Surrogate-model predictions

We ran ML-r2SCAN+rVV10 on an orthorhombic NiSi(111)/hexagonal VB₂(101̄2) stack and found that its work of separation W_sep is 4.38 J m-2. We ran ML-r2SCAN+rVV10 on a ζ-Fe2N-type W₂C(101)/t-HfO₂(101) stack (remark: this method failed a lab check: work of separation) and found that its work of separation W_sep is 2.19 J m-2. When Pnma MoO3(100) on Pna21 ZnGeN2(010) is calculated with ML-r2SCAN+rVV10, the work of separation W_sep is 0.86 J m-2. We ran ML-r2SCAN+rVV10 on an orthorhombic V₂C(010)/α-W(111) stack and found that its work of separation W_sep is 5.34 J m-2. When a cubic SrTl(110)/rhombohedral LiRhO₂(101̄4) stack is calculated with ML-r2SCAN+rVV10 (remark: this method failed a lab check: work of separation), the work of separation W_sep is 2.37 J m-2. When a cubic Laves phase NdMg₂(100)/tetragonal Ni₃P(110) stack is calculated with ML-r2SCAN+rVV10, the work of separation W_sep is 2.72 J m-2. We ran ML-r2SCAN+rVV10 on TiN(001)/YAlO₃(100) (remark: this method failed a lab check: a work of adhesion's change between two substrates) and found that its work of separation W_sep is 1.4 J m-2. We ran ML-r2SCAN+rVV10 on V(110)/RhSi(001) (remark: this method has passed no lab check, and failed one on pairs that react) and found that its work of separation W_sep is 4.4 J m-2. We ran ML-r2SCAN+rVV10 on a cubic ZrB₁₂(100)/B32 LiGa(111) stack and found that its work of separation W_sep is 2.21 J m-2. We ran ML-r2SCAN+rVV10 on a cubic NiAl(110)/tetragonal Bi₂OS₂(001) stack (remark: this method failed a lab check: work of separation) and found that its work of separation W_sep is 1 J m-2. When a cubic SrPd₂(100)/orthorhombic CaZrO₃(010) stack is calculated with ML-r2SCAN+rVV10 (remark: this method failed a lab check: work of separation), the work of separation W_sep is 1.47 J m-2. We ran ML-r2SCAN+rVV10 on a tetragonal ZrS(001)/cubic CuCl(110) stack (remark: this method failed a lab check: work of separation) and found that its work of separation W_sep is 0.53 J m-2. We ran ML-r2SCAN+rVV10 on a tetragonal PtS(100)/trigonal CaMg₂N₂(0001) stack and found that its work of separation W_sep is 2.15 J m-2. We ran ML-r2SCAN+rVV10 on a rhombohedral SrUO₄(011̄2)/tetragonal BaO₂(001) stack and found that its work of separation W_sep is 0.49 J m-2. When a hexagonal MoP(101̄0)/hexagonal Nb₃Te₄(101̄0) stack is calculated with ML-r2SCAN+rVV10, the work of separation W_sep is 1.5 J m-2. We ran ML-r2SCAN+rVV10 on P63/mmc Mo2GaC(0001) on Pm-3m ErMg(111) and found that its work of separation W_sep is 3.74 J m-2. We ran ML-r2SCAN+rVV10 on Fm-3m CaTe(100) on Pbam Pb3O4(110) and found that its work of separation W_sep is 0.5 J m-2. We ran ML-r2SCAN+rVV10 on Pm-3m YPt3(100) on P63/mmc YSF(0001) (remark: this method failed a lab check: work of separation) and found that its work of separation W_sep is 1.36 J m-2. We ran ML-r2SCAN+rVV10 on a cubic SrHg(110)/orthorhombic Sb₂S₃(100) stack (remark: this method failed a lab check: work of separation) and found that its work of separation W_sep is 1.22 J m-2. We ran ML-r2SCAN+rVV10 on Cmcm ZrSi(010) on P-43m Cu3VSe4(110) (remark: this method failed a lab check: work of separation) and found that its work of separation W_sep is 0.99 J m-2. We ran ML-r2SCAN+rVV10 on a hexagonal ScB₂(101̄1)/hexagonal Hf(0001) stack and found that its work of separation W_sep is 3.81 J m-2. We ran ML-r2SCAN+rVV10 on a trigonal Ni₂In₃(0001)/hexagonal MoSe₂(0001) stack (remark: this method failed a lab check: work of separation) and found that its work of separation W_sep is 0.52 J m-2. When a cubic CaF₂(110)/cubic PbS(100) stack is calculated with ML-r2SCAN+rVV10, the work of separation W_sep is 0.44 J m-2. When a zircon-type ZrSiO₄(110)/cubic KBr(100) stack is calculated with ML-r2SCAN+rVV10, the work of separation W_sep is 0.29 J m-2.